Estimates from a network trained on simulations for real and hypothetical materials (not calculations)

| formula | functional | remark | electron barrier [eV] |
|---|---|---|---|
| C15 PrMg2(100)/hexagonal MgTe(10-10) interface | ML-r2SCAN+rVV10 with HSE06 band edges | this method failed a lab check; 4f levels left out | 0.95 |